Machine-learning estimates (not first-principles results):

formula  space group  theory  result
Ba2AcIrO6  P-1  ML-r²SCAN  effective mass (holes) 5.1 m0
KAuPSeTe2  C2/m  ML-r2SCAN+rVV10  effective mass (holes) 0.66 m0
Ca2BiCl  R-3m  ML-r2SCAN+rVV10  effective mass (holes) 0.69 m0
SrCaNCl  R3m  ML-r2SCAN+rVV10  effective mass (holes) 12.1 m0
Ti2Ni2GaSb  I-42d  ML-r²SCAN  effective mass (holes) 1.74 m0
Te2PtO7  Pmn21  ML-r2SCAN+rVV10  effective mass (holes) 2.99 m0
C12H11MnCl2N5O3  P1  ML-r2SCAN+rVV10  effective mass (holes) 22.1 m0
Pb2Fe3O2(NO3)2(SeO3)2  Cmc2_1  ML-r2SCAN+rVV10  effective mass (holes) 10.0 m0
IrP2  P21/c  ML-r²SCAN  effective mass (holes) 0.42 m0
Ti12S2Br9Cl17  C2/c  ML-r2SCAN+U+rVV10  effective mass (holes) 11.5 m0
CsScSe2  R-3m  ML-r2SCAN+rVV10  effective mass (holes) 0.62 m0
ZrPaO4F  P222_1  ML-r²SCAN  effective mass (holes) 1.86 m0
Y6Al2Ge4Te3Se4  P2_1  ML-HSE06 with spin-orbit coupling where it matters, averaged at 300 K, over all directions  avg. m_h* at the HSE06 level 0.34 m0
AgCu7In8Te16  I-4  ML-r²SCAN  effective mass (holes) 0.59 m0
CaCuN  Pnma  ML-r²SCAN  effective mass (holes) 1.38 m0
Li3V5O10  P-1  ML-r2SCAN+U  effective mass (holes) 5.1 m0
Mg2Al2Fe3MoO12  I-4m2  ML-r2SCAN+U  effective mass (holes) 8.0 m0
Rb6Lu2Sc6Ti2Se19  R-3  ML-r2SCAN+rVV10  effective mass (holes) 0.58 m0
Ba2Ti6O13  C2/m  ML-r2SCAN+U  effective mass (holes) 10.4 m0
MgNb2O4  Pm  ML-r²SCAN  effective mass (holes) 0.76 m0
RbFeTi3O8  Cm  ML-r2SCAN+U  effective mass (holes) 8.0 m0
Ba(IF3)2·H2F  C2/c  ML-r²SCAN  effective mass (holes) 5.7 m0
Tl2Mn2Zr3S8  C2/m  ML-r²SCAN  effective mass (holes) 1.90 m0
Sr4Zn2Sb2S3  C2/m  ML-r2SCAN+rVV10  effective mass (holes) 0.35 m0